Output of a DFT surrogate for materials that may not exist (not first-principles results)

With ML-r2SCAN, we obtain for SrNiGaN (space group P4/nmm) a resistivity at 300 K of 28.1 μΩ cm.

Calculations on full-Heusler MnPd<sub>2</sub>Sn with ML-r2SCAN yield a resistivity at 300 K of 14.5 μΩ cm.

Calculations on MgPt<sub>3</sub>O<sub>4</sub> (space group P2/m) with ML-r2SCAN yield a resistivity at 300 K of 6.5 μΩ cm.

Calculations on BaCuSi<sub>3</sub>Mo<sub>5</sub> (space group Pm-3m) with ML-r2SCAN yield a resistivity at 300 K of 48 μΩ cm.

Calculations on Cu<sub>2</sub>NiIn (space group Pnma) with ML-PBEsol+SOC yield a resistivity at 300 K of 9.9 μΩ cm.

Calculations on Gd<sub>5</sub>Sc<sub>2</sub>ZnSn<sub>4</sub>Ir (space group P4/mmm) with ML-r2SCAN yield a resistivity at 300 K of 77 μΩ cm.

With ML-r2SCAN, we obtain for GaPdGe<sub>2</sub> (space group Cmcm) a resistivity at 300 K of 31.1 μΩ cm.

Calculations on Cr<sub>2</sub>GaGe (space group R-3c) with ML-r2SCAN yield a resistivity at 300 K of 63 μΩ cm.